| crystal | symmetry | system | theory | remark | E_form at the VBM (q = -1) [eV] |
|---|---|---|---|---|---|
| LiInS2 | I-42d | Cr on S's site, in the growth that favours it most | ML-r2SCAN with HSE06 band edges | further charges may be stable | 5.0 |
| Li₃Mg₃AlP₄ (lithium magnesium aluminum phosphide) | F4̄3m | P_Al center, at the defect's most favorable μ limit | ML-r2SCAN+rVV10 with HSE06 band edges | further charges may be stable | 4.1 |
| Sr2CaMoO6 | P21/c | Ag on Ca's site, in the growth that favours it most | ML-r2SCAN with HSE06 band edges | further charges may be stable | 3.1 |
| ThOPo | P4/nmm | N_Po center, at the defect's most favorable μ limit | ML-r2SCAN with HSE06 band edges | further charges may be stable | 3.2 |